Neural-network predictions (not first-principles results):

ML-r²SCAN run on Pd6PH3(001) surface (Pmma) finished: E_vac − EF = 4.95 eV
ML-r²SCAN run on BaLaPt4(111) surface (F-43m) finished: E_vac − EF = 2.55 eV
ML-r²SCAN run on Ni8InSn2(112) surface (Immm) finished: E_vac − EF = 4.60 eV
ML-r²SCAN run on Y3Pa3Ge2Si9(132) surface (Imm2) finished: E_vac − EF = 3.90 eV
ML-r²SCAN run on MgB5Si(111) surface (P4/mmm) finished: E_vac − EF = 4.52 eV
ML-r²SCAN run on Pd2InAl(110) surface (P4/mmm) finished: E_vac − EF = 4.64 eV
ML-r²SCAN run on Ti3ScAl2(11-21) surface (P-3m1) finished: E_vac − EF = 3.69 eV
ML-r²SCAN run on Sc2ZnGa2(201) surface (C2/m) finished: E_vac − EF = 3.70 eV
ML-r²SCAN run on Cu10Ni8AgSb6(2-1-19) surface (R-3) finished: E_vac − EF = 4.60 eV
ML-r²SCAN run on Sc7Mg5(110) surface (Cm) finished: E_vac − EF = 3.42 eV
ML-r²SCAN run on Co2VSi (I4/mmm), (107) surface finished: E_vac − EF = 4.44 eV
ML-r²SCAN run on NdCu2Al(20-21) surface (P6_3/mmc) finished: E_vac − EF = 3.44 eV